## hexagonal ordered Ga0.25Al0.75N (space group P63mc)
ML-DFT (r2SCAN) results
largest frequency gap in the phonon band structure: 34 cm^-1